Rough figures, taken from calculations and perturbed at random

Q: What does approximate DFT-HSE06 give for the Y-Ge pair (YAl–GeAl) in α-Al2O3 (space group R-3c, #167)?
A: The binding energy (positive if they attract) (Ge_Al(-1) + Y_Al(0) → Ge_Al–Y_Al(-1)) is -0.01 eV.

Q: What does approximate DFT-HSE06 give for Cl on C's site next to Sc on Si's site in 4H-SiC (space group P63mc)?
A: The binding energy (positive if they attract) (Fermi level at the valence band's top) is 2.15 eV.

Q: What does approximate DFT-HSE06 give for the F-Lu pair (F_{i}–Lu_{Hf}) in monoclinic HfO2 (remark: Lu_Hf–F_i(0) can rearrange into a lower defect; the host may rearrange around Lu_Hf–F_i(0); Lu_Hf–F_i can rearrange into a lower defect; the host may rearrange around F_i(0); F_i can rearrange into a lower defect)?
A: The binding energy (positive if they attract) (between neutral defects) is 0.73 eV.

Q: What does approximate DFT-HSE06 give for the vacancy-Si pair (VZr–SiZr) in monoclinic ZrO2 (remark: the host may rearrange around Si_Zr–v_Zr(0); the host may rearrange around v_Zr(0); v_Zr can rearrange into a lower defect)?
A: The binding energy (positive if they attract) (between neutral defects) is 1.04 eV.

Task: estimate the approximate DFT-HSE06 result for the vacancy-Sr pair (VO–SrHf) in HfZrO4 (hafnium zirconium oxide) (space group Pc, #7) (ordered alloy).
Answer: binding energy (positive if they attract) (between neutral defects) 7.12 eV

Task: estimate the approximate DFT-HSE06 result for the In-Hf pair (InGa–HfGa) in monoclinic Ga2O3.
Answer: binding energy (positive if they attract) (Hf_Ga(+1) + In_Ga(0) → Hf_Ga–In_Ga(+1)) -0.12 eV

Q: What does approximate DFT-HSE06 give for the Ge-Ge pair (GeGa–GeGa) in wurtzite GaN?
A: The binding energy (positive if they attract) (Ge_Ga(+1) + Ge_Ga(+1) → Ge_Ga–Ge_Ga(+2)) is -0.47 eV.

Task: estimate the approximate DFT-HSE06 result for the Mn-B pair (Mn_{i}–B_{Si}) in c-Si.
Answer: binding energy (positive if they attract) (B_Si(-1) + Mn_i(+2) → B_Si–Mn_i(+1)) 0.92 eV

Q: What does approximate DFT-HSE06 give for the H-Al pair (H_{i}–Al_{Zn}) in InGaZnO4 (indium gallium zinc oxide) (space group P2/m, #10) (ordered alloy)?
A: The binding energy (positive if they attract) (between neutral defects) is -0.57 eV.

Task: estimate the approximate DFT-HSE06 result for the Cu-S pair (Cu_{i}–S_{O}) in low quartz (SiO2) (remark: S_O–Cu_i(+2) is lower with its parts further apart).
Answer: binding energy (positive if they attract) (S_O(+1) + Cu_i(+1) → S_O–Cu_i(+2)) 0.19 eV